1. Sm$_2$O$_2$Te [P$\bar{3}$m1]: ML-r²SCAN shifted to the HSE06 gap optical absorption coefficient for vertical transitions at a wavelength of 589 nm 0.1 per μm
2. Mn$_8$Gd$_7$S$_8$GaSe$_{32}$ [Cm]: ML-r²SCAN density 5.34 g cm⁻³
3. CaPt$_2$Al$_2$ [P4/nmm]: ML-r²SCAN volume 18.5 Å³ per atom
4. Hg$_2$As$_3$P [Cm]: ML-r²SCAN vibrational Helmholtz free energy at 200 K -9.7 meV/atom
5. LiSrCaZnPN$_4$ [P2$_1$], at T = 300 K: ML-r²SCAN median free path of the heat carriers 61 nm
6. KTlSrCl$_4$ [P2$_1$/m]: ML-r²SCAN + SOC linear spin-splitting coefficient of the conduction band 0.0000 eV Å
7. LiPt3 [I4/mmm]: ML-r²SCAN largest principal plasma frequency 5.58 eV
8. PtAg$_3$Au$_4$ [P4/nmm]: ML-r²SCAN reflectivity (633 nm) 72.5 %